Estimated by a model fitted to DFT

ML-estimated HSE06 run on HfZrO4 (space group Pc), Li_Hf-Lu_Hf complex, an ordered alloy finished: energy lowering upon pairing, Li_Hf(-1) + Lu_Hf(-1) → Li_Hf–Lu_Hf(-2) = 0.31 eV
ML-HSE06 run on 3C-SiC, Li at a site normally held by Si paired with one B atom in place of a host Si atom at nearest-neighbour distance finished: binding energy for B_Si(-1) + Li_Si(-1) → B_Si–Li_Si(-2) = 0.05 eV
surrogate HSE06 run on θ-Al2O3, N_i defect as a nearest neighbour of Zn occupying one Al site finished: binding energy with the Fermi level at the conduction band's bottom = -0.55 eV
ML-HSE06 run on monoclinic HfO2, C_O-Cd_Hf pair finished: energy lowering upon pairing, C_O(+3) + Cd_Hf(-2) → C_O–Cd_Hf(+1) = 2.53 eV
ML-predicted HSE06 run on alpha-Ge, substitutional phosphorus dopant paired with a substitutional vanadium dopant finished: complex binding energy (neutral pair from neutral constituents, > 0 is attractive) = 1.41 eV
ML-estimated HSE06 run on β-Ga2O3, nearest-neighbour pair of a single Cl atom replacing O and a single K atom replacing Ga finished: charge-neutral pair binding energy = 3.75 eV
ML-HSE06 run on wurtzite GaN (space group P63mc), Hf on Ga's site next to P on Ga's site finished: stabilization energy of the pair in Hf_Ga(+1) + P_Ga(+2) → Hf_Ga–P_Ga(+3) = -0.76 eV
ML-predicted HSE06 run on SiGe, ordered as zinc blende (the real alloy is random), complex of N in place of one Ge atom and substitutional Sn on the Ge sublattice finished: binding energy (positive if they attract) (Fermi level at the conduction band's bottom) = 0.28 eV
ML-HSE06 run on quartz (SiO2) (space group P3221), interstitial H next to a N_i interstitial finished: neutral-state association energy = 5.21 eV
surrogate HSE06 run on β-Si3N4, Li at a Si site paired with substitutional Sc on the Si sublattice finished: binding energy, neutral complex from neutral partners = 1.23 eV
surrogate HSE06 run on zinc-blende InP, Cl replacing a P atom next to Fe in place of one In atom finished: binding energy (positive if they attract) (Fermi level at the conduction band's bottom) = 0.73 eV
ML-predicted HSE06 run on fluorite CaF2, Ta on the Ca sublattice immediately neighbouring an interstitial Be atom finished: energy lowering upon pairing, Ta_Ca(+2) + Be_i(+2) → Ta_Ca–Be_i(+4) = -1.14 eV
ML-estimated HSE06 run on monoclinic ZrO2, first-neighbour pair formed by Te substituting for O and a single Li interstitial finished: binding energy (positive if they attract) (Te_O(+6) + Li_i(+1) → Te_O–Li_i(+7)) = -0.58 eV
estimated HSE06 run on wurtzite AlN, Mn_Al-Sc_Al pair finished: binding energy (positive if they attract) (between neutral defects) = 0.12 eV
estimated HSE06 run on diamond cubic Si (space group Fd-3m), one Ag atom in place of a host Si atom with the Bi-on-Si substitution as its nearest neighbour finished: binding energy (positive if they attract) (Ag_Si(-1) + Bi_Si(+1) → Ag_Si–Bi_Si(0)) = 0.84 eV
estimated HSE06 run on bixbyite Y2O3, nearest-neighbor pair of an oxygen atom at an interstitial site and beryllium replacing an yttrium atom finished: pair binding energy at total charge +1 = 1.38 eV
surrogate HSE06 run on wurtzite ZnO (space group P63mc), complex of a Ta atom occupying a Zn site and Te substituting for O finished: binding energy (positive if they attract) (Ta_Zn(+3) + Te_O(0) → Ta_Zn–Te_O(+3)) = 0.1 eV
estimated HSE06 run on litharge-type SnO, In substituting for Sn next to an extra, interstitial Li atom finished: binding energy (positive if they attract) (between neutral defects) = 0.91 eV